Surrogate-model predictions

formula  space group  system  theory  remark  result
monoclinic HfO2  P21/c  Ba on Hf's site next to Sr on Hf's site  ML-DFT-HSE06  shallow levels aren't counted  ε(-2/-4) − E$_{v}$ 2.27 eV
SiC  F-43m  Sc migration by the interstitial mechanism, 3C, charge +1  ML-estimated DFT-r2SCAN  -  migration barrier 2.02 eV
θ-alumina  C2/m  P$_{Al}$–F$_{O}$ center  ML-predicted DFT-HSE06  shallow levels aren't counted  ε(+3/+1) − E$_{v}$ 3.32 eV
monoclinic zirconia  P2$_{1}$/c  Cu$_{Zr}$–Ca$_{Zr}$ center  estimated DFT-HSE06  -  E$_{bind}$ for Ca$_{Zr}^{-2}$ + Cu$_{Zr}^{-3}$ ⇌ (Ca$_{Zr}$–Cu$_{Zr}$)$^{-5}$ (> 0 is attractive) -0.78 eV
c-silicon  -  Cr$_{i}$–As$_{Si}$ center  ML-estimated DFT-HSE06  shallow levels aren't counted  ε(+1/0) − E$_{v}$ 1.1 eV